Estimates, from a fitted model

For each compound: ML-estimated compression modulus [GPa]; ML-estimated linear coefficient of thermal expansion [10⁻⁶/K]; ML-estimated volume per atom [Å³ per atom]; ML-estimated Debye temperature [K]
LaGdO₃ is 135 10 15.52 380
Nb₂CoO₄ is 184 7.7 11.50 480
CaPdSe3 is 49.4 14 23.2 210
GdAl₀.₅Fe₀.₅O₃ is 194 9 11.07 520
MgSnSb2 is 43.9 5.1 33.6 220
R-3 ZnSr(CO3)2 is 88 14 11.40 440
SrCs₃H₅ is 11.3 24 27.3 170
B₅Rh₄ is 261 7.8 9.75 520